{"formula": "WO3(001) on top of La2Hf2O7(110)", "xc": "ML-r2SCAN+rVV10", "remark": "this method failed a lab check", "interfacial work of separation [J/m²]": 0.6}